Ba$_2$Au$_4$Ga$_3$Sn (space group #115) / ML-r2SCAN / cohesive energy with SOC: 3.60 eV/atom
amorphous Co43B31Fe26 / ML-r2SCAN (remark: a learned potential made the glass) / avg. bond length: 2.369 angstrom